According to ML-r2SCAN+rVV10, Mg4Bi6Sb3Te2Au9 in P-3m1 has a predicted E$_{gap}$ of 0.0 eV.
At the ML-r2SCAN level, a Ni$_5$Ga$_3$ contact on InAlAs$_2$(001) shows an interfacial energy σ of 1.0 J m-2.